| compound | symmetry | case | method | remark | result |
|---|---|---|---|---|---|
| face-centered cubic Ru | - | dilute Cu dopant | ML-r²SCAN | - | solution enthalpy referenced to the pure solute element 0.8 eV |
| tetragonal SrMo2O7 | P4/mbm | oxygen diffusion via vacancies, ion charge: 2, path: the easiest | ML-r2SCAN on a learned potential's paths | - | migration energy barrier 0.6 eV |
| 4H-SiC–amorphous La0.8Er0.2O1.5 interface | - | - | ML-r2SCAN with hybrid band edges | a learned potential made the glass; this method failed a lab check; 4f levels left out | conduction-edge offset (barrier for electrons) 0.0 eV |
| CrO2(100) (P42/mnm) on a RbSmSe2(10-14) (R-3m) substrate, fit 2 | - | - | ML-r2SCAN+rVV10 | this method failed a lab check | ideal work of separation 0.9 J m-2 |
| ScCo on Ge(001) | - | - | ML-r²SCAN | - | interface energy per unit area 0.0 J m-2 |
| rhombohedral ZnFe14SiO19 | R32 | - | ML-r2SCAN+U and HSE06 | - | low-frequency dielectric constant 15 |
| amorphous Si0.7La0.3O1.85 on InP | - | - | ML-r2SCAN with hybrid band edges | a learned potential made the glass; this method failed a lab check | conduction-edge offset (barrier for electrons) 3.8 eV |
| junction between ZnSTe (31.25% Te) and In0.6875Al0.1875Ga0.125P on a (001) GaAs substrate | - | - | ML-HSE06 + SOC | this method failed a lab check | conduction band offset of In0.6875Al0.1875Ga0.125P with respect to ZnS0.6875Te0.3125 -0.1 eV |
| SrCaBr4 | P2/m | - | ML-r2SCAN+rVV10 | - | hole effective mass m_h* 1.6 mₑ |
| ThIr5(0001) (P6/mmm) contact on BN(110) (F-43m) | - | - | ML-r2SCAN+rVV10 with HSE06 band edges | this method failed a lab check | barrier height Φ_Bn 3.2 eV |
| FeTi2SbO8 | P2 | (100) surface | ML-r2SCAN+U | - | E_surf 1.2 J m-2 |
| Co(0001) in contact with Hf-ended SrHfO3(010) | - | - | ML-r2SCAN+rVV10 with HSE06 band edges | - | barrier height Φ_Bn 2.6 eV |
| Ga7Al5 | C2/m | - | ML-r²SCAN | - | intraband plasma energy at the r2SCAN level 9.4 eV |
| triclinic B20H20FeN2O8 | P-1 | - | ML-r2SCAN+rVV10 | - | conduction-band effective mass 18 mₑ |
| Ta0.41Zr0.38Ti0.21O2.205 glass | - | - | ML-r2SCAN+rVV10 | a learned potential made the glass | mass density 6.3 g/cm^3 |
| Ni74Sn26 glass | - | - | ML-r²SCAN | a learned potential made the glass | formation energy per atom 0.0 eV/atom |
| monoclinic Ag4CdTe2Se7 | Cc | selenium-site oxygen (O_Se), at the chemical potential limit most favorable to the defect | ML-r2SCAN with HSE06 band edges | further charges may be stable | formation energy with the Fermi level at midgap 0.9 eV |
| cubic Hf3MoSe4 | Pm-3m | - | ML-r²SCAN | - | shear modulus 47 GPa |
| cubic Mn4ZnRhSe9 | F-43m | - | ML-r2SCAN+rVV10 | - | shear modulus 22 GPa |
| Mg2GeO3 | Pm | - | ML-r2SCAN+rVV10 | - | predicted E_gap 2.0 eV |
| tetragonal Y4MnSi3 | I4/mcm | - | ML-r²SCAN | - | predicted E_gap 0.0 eV |
| Si–amorphous Al0.6Si0.4O1.03N0.44 interface | - | - | ML-r2SCAN with hybrid band edges | a learned potential made the glass; this method failed a lab check | conduction-edge offset (barrier for electrons) 1.6 eV |
| bilayer AuBi2S4Cl | - | - | ML-r2SCAN+rVV10 | this method failed a lab check | W_sep 0.40 J m-2 |
| hexagonal LiPO3NH3 | P63 | nitrogen on the oxygen site (N_O) | ML-DD-RSH-CAM | further charges may be stable | acceptor level (0/-) above E_v 4.3 eV |